Machine-learning estimates, not calculations

CrB-type NiB(010) deposited on hexagonal TiB₂(0001)
functional: ML-r2SCAN+rVV10
ideal work of separation: 5.17 J m-2

body-centered cubic W(100) deposited on tetragonal Ni₂B(101)
functional: ML-r2SCAN+rVV10
ideal work of separation: 5.72 J m-2

body-centered tetragonal Pa(110) deposited on hexagonal YGa₂(11-20)
functional: ML-r2SCAN+rVV10
ideal work of separation: 2.8 J m-2

rhombohedral Bi(0001) deposited on trigonal La₂O₂S(0001)
functional: ML-r2SCAN+rVV10
remark: this method failed a lab check: work of separation
ideal work of separation: 0.36 J m-2

3C-Ag(111) deposited on cubic Laves phase MgCu₂(111)
functional: ML-r2SCAN+rVV10
ideal work of separation: 2.7 J m-2

P-6m2 WC(10-11) on Fm-3m Pd(111)
functional: ML-r2SCAN+rVV10
ideal work of separation: 4.54 J m-2

tetragonal PdHg(111) deposited on tetragonal K₂HgO₂(001)
functional: ML-r2SCAN+rVV10
remark: this method failed a lab check: work of separation
ideal work of separation: 0.55 J m-2

CrSi2-type NbGe₂(0001) deposited on orthorhombic MgB₄(100)
functional: ML-r2SCAN+rVV10
remark: this method failed a lab check: work of separation
ideal work of separation: 1.93 J m-2

rhombohedral Ba₃As₂O₈(0001) deposited on hexagonal Al₅C₃N(0001)
functional: ML-r2SCAN+rVV10
ideal work of separation: 0.55 J m-2

P-62m Pt2Ge(10-11) on P2/c ScTaO4(11-1)
functional: ML-r2SCAN+rVV10
remark: this method failed a lab check: work of separation
ideal work of separation: 1.12 J m-2

AgMg(110) coating on ZrC(001)
functional: ML-r2SCAN+rVV10
remark: this method has passed no lab check, and failed one on pairs that react
ideal work of separation: 1.57 J m-2

I4/mmm MoSi2(110) on R-3m Tl2O(0001)
functional: ML-r2SCAN+rVV10
remark: this method failed a lab check: work of separation
ideal work of separation: 0.96 J m-2